Estimated by a model fitted to DFT

P63/mmc Ti(0001) on Pm-3m HoTl(100)
functional: ML-predicted r²SCAN+rVV10
work of separation: 3.16 J/m²

C2/m NbAs2(10-1) on P63/mmc Mo2GaC(10-12)
functional: ML-predicted r²SCAN+rVV10
work of separation: 2.04 J/m²

HfSi2 (111) (C49 type) covered by Sb (0001)
functional: ML-predicted r²SCAN+rVV10
remark: this method has passed no lab check, and failed one on pairs that react
work of separation: 0.8 J/m²

Cmcm VB(010) on Fm-3m ZrO2(110)
functional: ML-predicted r²SCAN+rVV10
remark: this method failed a lab check: work of separation
work of separation: 2.46 J/m²

CoAl(110) on TaSi2(11−21) (C40 structure)
functional: ML-predicted r²SCAN+rVV10
remark: this method has passed no lab check, and failed one on pairs that react
work of separation: 3.58 J/m²

I4/mmm TiAl3(001) on P4/mmm NbIr(101)
functional: ML-predicted r²SCAN+rVV10
work of separation: 4.08 J/m²

Re (10-10) (P63/mmc) with a MgAg (110) (Pm-3m) overlayer
functional: ML-predicted r²SCAN+rVV10
work of separation: 3.2 J/m²

In (001) (I4/mmm) with a Fe (110) (Im-3m) overlayer
functional: ML-predicted r²SCAN+rVV10
work of separation: 2.51 J/m²